Surrogate-model predictions for real and hypothetical materials (not simulated directly).

We ran ML-r2SCAN meta-GGA on SrMoGa3 [I4mm] and found that its lowest bulk plasmon energy is 13.7 eV. When NaAuO2 (sodium aurate) [No. 98] is calculated with ML-r2SCAN shifted to the HSE06 gap, the ideal PCE at 0.5 μm absorber thickness (direct transitions only) is 1.0 %.